A machine-learned model estimated all of the following values to approximate the stated functional; they are not calculations or measurements. Some random noise has been added.

For B at an interstitial site bound to the vacancy-centred P3V cluster in diamond cubic Si (Fd3̄m), the incremental binding energy (separate cluster and interstitial minus the combined complex, all neutral) expected from surrogate hybrid DFT (HSE06) is about 5.0 eV.
The surrogate DFT (r2SCAN) result for the energy of segregation (dopant at the optimal interface site minus dopant in the semiconductor) of the Cr interstitial at the junction of YRh (relaxed from COD 2310893) and Si (100) (remark: an idealized interface) is about -1.5 eV.
For the relaxed film-substrate work of separation of the La (111)/Hf-terminated HfB2 (0001) stack with 1.0e15 atoms/cm² of S between the layers (remark: not checked against measurements), surrogate DFT (r2SCAN) yields 1.8 J/m².
Checked the surrogate DFT (r2SCAN) energy of segregation (dopant at the optimal interface site minus dopant in the semiconductor) for Sb on the Si sublattice at the interface between a-La0.6Sc0.4O1.5 and SiGe (100) (remark: an idealized interface; a learned potential made the glass) and got -0.2 eV.
Note that the surrogate hybrid DFT (HSE06) binding energy (positive if they attract) (between neutral defects) for the complex formed by Si incorporated on the Sn sublattice and Mg incorporated on the Sn sublattice in α-SnO is 0.3 eV.
For the La-Zr pair (La_Hf–Zr_i) in monoclinic HfZrO4 (Pc, No. 7, alloy in an ordered configuration), we find the surrogate hybrid DFT (HSE06) binding energy (positive if they attract) (between neutral defects) to be 5.1 eV.
The surrogate hybrid DFT (HSE06) data give the pair binding energy (neutral pair from neutral constituents, positive = bound) for H$_{i}$-Bi$_{As}$ in CuAu-I ordered In$_{0.5}$Ga$_{0.5}$As (P$\bar{4}$m2, chemically ordered alloy) as about 0.3 eV.
The value we adopt for the surrogate hybrid DFT (HSE06) pairing energy (energy cost of separating the pair) for neutral defects of the complex formed by a B atom occupying a Si lattice site and an interstitial Hf atom in beta-Si3N4 is 5.5 eV.
The value we adopt for the surrogate hybrid DFT (HSE06) incremental interstitial binding energy of the complex formed when an extra Al atom between lattice sites joins the CV cluster in diamond cubic Si (Fd3̄m, no. 227) (remark: all defects neutral) is 6.4 eV.
